Machine-learning estimates for known or invented materials (not first-principles results).

With ML-r2SCAN meta-GGA, we obtain for amorphous Si45Ta38La17 oxide (remark: a learned potential made the glass) a ΔE_form of -3.08 eV atom⁻¹.